crystal  space group  case  method  remark  result
LiMgHf<sub>3</sub>N<sub>4</sub>  R-3m, No. 166  -  ML-r²SCAN  -  density 10.2 g/cm³
FeWO<sub>3</sub>  R3c, No. 161  -  ML-r²SCAN+U  -  largest atomic moment 3.59 μB
ZnRu3B  Cmmm, #65  -  ML-r²SCAN  -  reflectance (650 nm) 62.3 %
MgSc<sub>6</sub>O<sub>10</sub>  Cm, No. 8  -  ML-r²SCAN  -  largest shear d 0.70 pC/N
Na<sub>2</sub>AcReN<sub>4</sub>  P3, No. 143  -  ML-HSE06  -  estimated least direct gap 3.41 eV
ScTa6Ge  Cmcm  -  ML-r²SCAN  -  interband ε2 (2 eV) 21.0
melt-quenched amorphous LaAlHfSiON (21.9 at.% La, 11.1 at.% Al, 4.5 at.% Hf, 3.7 at.% Si, 44 at.% O and 14.7 at.% N)  -  -  ML-r²SCAN+rVV10  a learned potential made the glass  mean bond length 2.275 Å
Ni<sub>2</sub>CdGeS<sub>4</sub>  Pmn2<sub>1</sub>, No. 31  -  ML-r²SCAN  -  elastic constant (C13) 56 GPa
C2/m TaSb2(10-1) on Pnma SrGd2O4(100)  -  -  ML-r²SCAN+rVV10  -  interface dipole 2.06 eV
Np2NbTl8S11  P-1  -  ML-r²SCAN+rVV10 shifted to the HSE06 gap  -  onset of direct absorption at 1 per μm 1.40 eV
V<sub>5</sub>Ag<sub>25</sub>Se<sub>8</sub>  I4/m, No. 87  -  ML-PBEsol  -  lead of parallel spins over the best other order -12 meV per magnetic atom
NiPd<sub>3</sub>S<sub>4</sub>  P4<sub>2</sub>/m, No. 84  -  ML-HSE06  -  estimated least direct gap with spin-orbit coupling 0.98 eV
Na<sub>2</sub>RuTeO<sub>6</sub>  P-31c, No. 163  -  ML-r²SCAN  -  hole density of states mass 8.1 m_e
CaCoF<sub>5</sub>  P2<sub>1</sub>/c, No. 14  (100) slab, from the bulk band edges  ML-r²SCAN  -  electron affinity 5.93 eV
MnIrI<sub>6</sub>  C2, No. 5  -  ML-r²SCAN+U+rVV10  -  spin polarisation at Fermi level 97 %
LaMg8Pd4  I4/mmm  -  ML-r²SCAN  -  unscreened plasma energy of free electrons 4.00 eV
Ca<sub>2</sub>IrAl<sub>7</sub>  Cmmm, No. 65  -  ML-r²SCAN  -  bulk over shear modulus 1.76
U<sub>4</sub>SiBiSe<sub>2</sub>  P2/m, No. 10  -  ML-r²SCAN+rVV10  -  resistivity times mean free path along best axis 34.1 ×10⁻¹⁶ Ω m²
Ta<sub>6</sub>VMg<sub>5</sub>  Cmmm, No. 65  -  ML-r²SCAN  -  highest plasma frequency 3.51 eV
CAuZn<sub>2</sub>  Cmcm, No. 63  -  ML-r²SCAN  -  lowest plasma frequency 2.75 eV
SrSn(VO<sub>4</sub>)<sub>2</sub>  C2/c, No. 15  -  ML-r²SCAN  -  hole Frohlich coupling 6.5
GePt2Pd  R-3m  -  ML-r²SCAN  -  lowest plasmon 19.4 eV
Y<sub>5</sub>ZrPt<sub>6</sub>  P-4, No. 81  -  ML-r²SCAN  -  permittivity at 633 nm (ε1) -4.5
W<sub>2</sub>O<sub>3</sub>(NbO<sub>4</sub>)<sub>2</sub>  P1, No. 1  -  ML-r²SCAN  -  vibrational free energy (298 K) 44 meV/atom